Estimates for ideal, clean interfaces

Within ML-r²SCAN+rVV10, I4/mcm Hf2Ge(101) on Fm-3m RbI(100) (remark: this method failed a lab check: work of separation) is found to have a work of separation of 0.53 J/m².